Crystal; Symmetry; Method; Bulk modulus [GPa]
monoclinic C2H6MnO6; #14; ML-r²SCAN+U; 28
tetragonal Hf3VInPd3Pt16; #119; ML-r²SCAN; 234
monoclinic La8Al3Ge9; #12; ML-r²SCAN; 69
Sr3F7; C2/m; ML-r²SCAN; 71
Nb3PN; Cmcm; ML-GGA-PBEsol; 255
hexagonal Ba4ZrSnO8; #189; ML-r²SCAN; 103
trigonal In4Bi4Te5Se5; #164; ML-r²SCAN+rVV10; 34
orthorhombic Ca8Mn6Ti2O23; #25; ML-r²SCAN+U; 171
PuBr3-type neptunium(III) bromide; -; ML-r²SCAN+rVV10; 28
orthorhombic Sb4As9P3O24; #19; ML-r²SCAN; 19
orthorhombic Mg3Ni4Ge2Sn2; #71; ML-r²SCAN; 98
tetragonal LaRuAsN; #129; ML-r²SCAN; 142